# Neural-network predictions for real and hypothetical materials

Formula & Space group & Case & Theory & ΔM$_{tot}$ per vacancy [μ_B] \\
\hline
MoIrSbTeS$_{2}$ & P2$_{1}$ & neutral Te vacancy (VTe) & ML-r²SCAN+rVV10 & 0.001 \\